# Neural-network predictions for known or invented materials (not first-principles results)

ML-r2SCAN+rVV10 with HSE06 band edges gives Fm-3m Co2MnAl(100) on C2/m Zn2V2O7(021) (remark: this method failed a lab check) an electron barrier of 0.39 eV.
ML-r²SCAN predicts that Ta$_2$Tc (I4/mmm) has a plasma frequency of 5.73 eV.
ML-RPBE gives Ru$_4$Cu$_3$(021) (Pnma) an adsorption energy of Cl by RPBE of -1.14 eV.
ML-r2SCAN+rVV10 with HSE06 band edges predicts that rhombohedral Bi$_2$Te$_3$ (0001) contacted by cubic TiIr$_3$ (110) (remark: this method failed a lab check) has an electron barrier of -0.52 eV.